Properties predicted by machine learning for known or invented materials.

ML-r²SCAN+rVV10 run on cubic DyH2(110) grown on bcc Cr(110), lattice match 2 finished: ΔΦ (DyH2 relative to Cr) = -2.8 eV
ML-r²SCAN+rVV10 run on P63/mmc ScTe(10-10) on Fm-3m PaN(111) finished: ΔΦ (ScTe relative to PaN) = 0.2 eV
ML-r²SCAN+rVV10 run on Pnma IrSi(101) on I4/mcm Hf2Ge(211) finished: ΔΦ (IrSi relative to Hf2Ge) = 1.0 eV
ML-r²SCAN+rVV10 run on Fm-3m Yb(110) on Im-3m W(100), fit 2 finished: ΔΦ (Yb relative to W) = -1.6 eV
ML-r²SCAN+rVV10 run on orthorhombic Co2Si(001) grown on C15 ZrW2(111), lattice match 2 finished: ΔΦ (Co2Si relative to ZrW2) = -0.1 eV
ML-r²SCAN+rVV10 run on TiSi2(001) (Cmcm) grown on cubic FeNi3(111) finished: ΔΦ (TiSi2 relative to FeNi3) = -0.5 eV
ML-r²SCAN+rVV10 run on Pm-3m RuAl(110) on P63/mmc Os(10-11) finished: ΔΦ (RuAl relative to Os) = -0.6 eV
ML-r²SCAN+rVV10 run on tetragonal Ir3Si(001) grown on hexagonal Ru(0001) finished: ΔΦ (Ir3Si relative to Ru) = 0.2 eV